Estimated by a model fitted to DFT

When the TbZn(110) (Pm-3m)/NiAl(111) (Pm-3m) interface is calculated with ML-predicted r²SCAN+rVV10, the work of separation is 3.16 J/m².
When the MgPd(111) (Pm-3m)/SrCuAs(11-20) (P6_3/mmc) interface is calculated with ML-predicted r²SCAN+rVV10 (remark: this method failed a lab check: work of separation), the work of separation is 2.14 J/m².
When the YZn(100) (Pm-3m)/ScAlN2(110) (Pmc2_1) [wurtzite (10-10)] interface is calculated with ML-predicted r²SCAN+rVV10 (remark: this method failed a lab check: work of separation), the work of separation is 1.87 J/m².
We ran ML-predicted r²SCAN+rVV10 on the MoP2(010) (Cmc2_1)/TiRe(110) (Pm-3m) interface and found that its work of separation is 3.6 J/m².